crystal & symmetry & case & theory & remark & result \\
\hline
a-Sc$_{15}$Se$_{85}$ & - & - & ML-r²SCAN+rVV10 & a learned potential made the glass & per-atom formation energy -0.34 eV per atom \\
AmY$_{3}$O$_{4}$ & P-3m1, #164 & - & ML-r²SCAN & - & formation energy from the elements -3.16 eV per atom \\
CoW on an amorphous ZrO$_{2}$ substrate, interfacial oxygen 4.5 nm⁻² & - & - & ML-r²SCAN & a learned potential made the glass & unrelaxed W$_{ad}$ 3.05 J m-2 \\
Li2SnSe3 & C2/m & - & ML-r²SCAN+rVV10 & - & hole effective mass m$_{h}$* 0.77 m₀ \\
CaSr3Ag & I4mm & - & ML-r²SCAN+rVV10 & - & bare plasma frequency ω$_{pl}$ 2.95 eV \\
Zr(0001) (P6$_{3}$/mmc) on a CsN$_{3}$(110) (I4/mcm) substrate & - & - & ML-r²SCAN+rVV10 & this method failed a lab check & work per unit area to separate the interface into two free surfaces 0.85 J m-2 \\
a-Si$_{0.69}$Zr$_{0.2}$Al$_{0.07}$Mg$_{0.04}$O$_{1.216}$N$_{0.473}$ & - & - & ML-r²SCAN+rVV10 & a learned potential made the glass & tensile modulus 118 GPa \\
GeIn2Te4 & R-3m & Te migration by the vacancy mechanism, charge: -2, path: the easiest & ML-r²SCAN+rVV10 on a learned potential's paths & - & migration energy 1.03 eV \\
Au5Sn on ZnO(0001) & - & - & ML-r²SCAN with HSE06 band edges & this method failed a lab check & n-SBH -0.06 eV \\
MgSe/Ge on Ge(001) & - & - & ML-HSE06 + spin-orbit coupling & this method failed a lab check & valence-band edge of the first layer above that of the second layer -2.15 eV \\
ordered Mg$_{0.5}$Hg$_{0.5}$S & P3m1, #156 & 300 K & ML-r²SCAN & - & κ$_{lat}$ without phonon-isotope scattering 3.3 W m-1 K-1 \\
Ca$_{6}$N$_{3}$HCl$_{2}$(011) surface & P2$_{1}$, #4 & - & ML-r²SCAN & - & surface energy γ 0.69 J m-2 \\
Ir(001) on Cu2O(111) (cuprite structure) & - & - & ML-r²SCAN+rVV10 with HSE06 band edges & - & n-SBH 1.19 eV \\
a-Si$_{0.76}$Ta$_{0.24}$O$_{1.516}$N$_{0.403}$ & - & - & ML-r²SCAN & a learned potential made the glass & ΔE$_{form}$ -2.44 eV per atom \\
Y2HfGe2 & P4/mbm & (211) surface & ML-r²SCAN & - & work function 3.50 eV \\
a-Ge$_{65}$Si$_{15}$Sb$_{20}$ & - & - & ML-r²SCAN+D3 & a learned potential made the glass & estimated band gap E$_{g}$ excluding band-tail states 1.26 eV \\
Mg$_{2}$Pt$_{2}$Ga$_{3}$Ge & Cm, #8 & - & ML-r²SCAN & - & bare plasma frequency ω$_{pl}$ 5.29 eV \\
Li$_{2}$Ca$_{5}$W$_{3}$O$_{15}$ & P6$_{3}$mc, #186 & - & ML-HSE06 & - & estimated energy band gap 4.34 eV \\
Tm$_{2}$Sc$_{6}$In$_{6}$Se$_{9}$O$_{39}$ & P2$_{1}$, #4 & - & ML-r²SCAN & without LO-TO splitting & ω$_{max}$(Γ) 849 cm-1 \\
amorphous Al$_{0.6}$Ga$_{0.4}$O$_{1.5}$/4H-SiC insulator-semiconductor interface & - & - & ML-r²SCAN with hybrid band edges & a learned potential made the glass; this method failed a lab check & CBO (insulator relative to the semiconductor) -0.03 eV \\
TiSnO$_{3}$(0001) surface & R-3, #148 & - & ML-r²SCAN & - & E$_{vac}$ − E$_{VBM}$ 5.03 eV \\
MoPd5N5 & C2/m & Mo and Pd on each other's sites, charge: 0 & ML-r²SCAN & - & E$_{f}$ (close antisite pair) 1.59 eV \\
CsFeTeO6 & P312, No. 149 & - & ML-r²SCAN & - & electron band mass 4.2 m₀ \\
Mg9In2Ga & P4/mmm & - & ML-r²SCAN & - & intrinsic resistivity at 300 K 7.1 uOhm cm \\
Zn & Fm-3m & dilute Ir solute & ML-r²SCAN & - & E$_{sol}$ relative to the pure solute element -0.64 eV \\
YAg$_{3}$As$_{6}$P$_{4}$ & P-6c2, #188 & - & ML-r²SCAN & - & formation energy from the elements -0.18 eV per atom \\
CaScO(YO$_{3}$) & Pnma, #62 & calcium vacancy ($\mathrm{V_{Ca}}$) diffusion, ion charge: 2, path: the easiest & ML-r²SCAN on a learned potential's paths & - & migration energy 1.13 eV \\
C$_{10}$H$_{17}$Cl$_{3}$O$_{5}$S & P2$_{1}$, #4 & - & ML-r²SCAN+rVV10 & - & hole effective mass m$_{h}$* 13.3 m₀ \\
Dy$_{3}$GaSn$_{4}$ & P-6, #174 & - & ML-r²SCAN & - & bare plasma frequency ω$_{pl}$ 3.13 eV \\
MgScIO$_{6}$ & P321, #150 & - & ML-r²SCAN & - & bulk modulus B 137 GPa \\
NiPt3O8 & R-3m & - & ML-r²SCAN & - & high-frequency dielectric constant ε$_{∞}$ 9.2 \\
ML α-In$_{2}$Se$_{3}$ (tetrahedral In down) supported on Mg(0001) & - & - & ML-r²SCAN+rVV10 with HSE06 band edges & this method failed a lab check & n-SBH 0.07 eV \\